Neural-network predictions for known or invented materials (not simulated directly)

| compound | space group | theory | energy separation between the two highest valence bands [eV] |
|---|---|---|---|
| UWO6 | P21/c, #14 | ML-r2SCAN meta-GGA | 0.00 |
| LaTa3N6 | Pmma, #51 | ML-r2SCAN meta-GGA | 0.07 |
| C4H7BrClNS2 | P-1, #2 | ML-r²SCAN+rVV10 | 0.01 |
| C10H9Cl4In3Pt | P21/m | ML-r²SCAN+rVV10 | 0.02 |
| Sr2MgN2 | P21/c, #14 | ML-r2SCAN meta-GGA | 0.00 |
| C11H13BrN2O2 | P21, #4 | ML-r2SCAN meta-GGA | 0.00 |
| C7H8SrN4O5S | P21, #4 | ML-r²SCAN+rVV10 | 0.00 |
| Ra2CuO3 | Immm, #71 | ML-r2SCAN meta-GGA | 0.64 |
| Rb3AlAs2 | Ibam, #72 | ML-r²SCAN+rVV10 | 0.25 |
| Fr4Mg16As9P3 | R-3 | ML-r2SCAN meta-GGA | 0.00 |
| Cs2PtF6 | Fm-3m | ML-r²SCAN+rVV10 | 0.00 |
| Sr2ZnAsP | Cmc21, #36 | ML-r²SCAN+rVV10 | 0.11 |